ML estimates for materials that may not exist (not simulated directly)

ML-r2SCAN+rVV10 predicts that Rb₄BaSnSb₂Te₈ in Imm2 has a valence-band hole effective mass of 0.71 m_e.
ML-r2SCAN+rVV10 predicts that orthorhombic NiGe(001)/hexagonal BeO(112̄0) (remark: this method failed a lab check) has a work of separation of 0.54 J/m^2.
ML-DFT-HSE06 gives S_P in MgCdSi₂P₄ in I4̄ (remark: further charges may be stable) a donor level (+/0) above Ev of 1.97 eV.
ML-DFT-r2SCAN predicts that the LaMo₆S₈ (112) surface in I4/mmm has a workfunction of 4.94 eV.
ML-DFT-r2SCAN gives Li₂CoSbS₄ in Pc (T = 300 K) an isotopically pure lattice thermal conductivity of 4.3 W/m-K.
ML-DFT-r2SCAN predicts that Cu₄RhSi in Pnma has an incompressibility of 179 GPa.
ML-r2SCAN with HSE06 band edges gives Nb_Mo in rocksaline MgMoN₂ (remark: further charges may be stable) an acceptor level (0/-) above Ev of 0.01 eV.
ML-r2SCAN+rVV10 gives lanthanum zirconium hafnium aluminum oxide glass (Zr/(La+Zr+Hf+Al) = 0.26, Hf/(La+Zr+Hf+Al) = 0.24, Al/(La+Zr+Hf+Al) = 0.17) (remark: a learned potential made the glass) a ΔE_form of -3.67 eV/atom.
ML-r2SCAN with HSE06 band edges gives the CaAg–Ge(110) interface (remark: this method failed a lab check) a Schottky barrier height for electrons of 0.56 eV.
ML-r2SCAN+rVV10 gives Ge-Se-Sb glass (34 at.% Se and 15 at.% Sb, balance Ge) (remark: a learned potential made the glass) a mass density ρm of 5.12 g/cm^3.
ML-DFT-r2SCAN gives the LaIr₂–GaAs(110) interface an interface energy E_int of 0.20 J/m^2.
ML-DFT-r2SCAN predicts that CoSb on 6H-SiC(0001) has an interface energy E_int of 1.61 J/m^2.
ML-r2SCAN+rVV10 and HSE06 gives RbCaBi in P4/nmm an optical dielectric constant of 6.22.
ML-r2SCAN+rVV10 gives silicon lead titanium barium oxide glass (Pb/(Si+Pb+Ti+Ba) = 0.2, Ti/(Si+Pb+Ti+Ba) = 0.17, Ba/(Si+Pb+Ti+Ba) = 0.16) (remark: a learned potential made the glass) a ΔE_form of -2.90 eV/atom.
ML-r2SCAN+rVV10 with HSE06 band edges predicts that 1L PtS₂ on a TaC(100) electrode (remark: this method failed a lab check) has a Schottky barrier height for electrons of 0.75 eV.
ML-r2SCAN with HSE06 band edges gives V_S in AgRhSnS₄ in Imma (at the chemical potential limit most favorable to the defect) (remark: further charges may be stable) a formation energy with the Fermi level at midgap of 1.38 eV.
ML-DFT-PBEsol gives the LaIr₂ (311) surface in Fd3̄m a surface energy σ of 1.91 J/m^2.
ML-DFT-HSE06 predicts that Pb2HfS4 in Pnma has an optical dielectric constant of 8.7.
ML-DFT-r2SCAN gives GdAl in Pbcm a modulus of elasticity in shear of 43.0 GPa.
ML-DD-RSH-CAM gives B₂AsClO₆ in P2₁/c a predicted VBM–CBM gap of 7.75 eV.
ML-r2SCAN+rVV10 gives YPS₄ in P1̄ a valence-band hole effective mass of 1.91 m_e.
ML-r2SCAN+rVV10 with HSE06 band edges predicts that hexagonal Nd(0001)/orthorhombic MoO₃(100) (remark: this method failed a lab check; 4f levels left out) has a Schottky barrier height for electrons of 0.16 eV.
ML-DFT-r2SCAN predicts that L12-ordered CoPd₃ has an orientation-averaged linear expansion coefficient α(300 K) of 13.3 ×10⁻⁶ K⁻¹.
ML-DFT-r2SCAN gives glassy Ca₇Ti₂Si (remark: a learned potential made the glass) a ΔE_form of 0.05 eV/atom.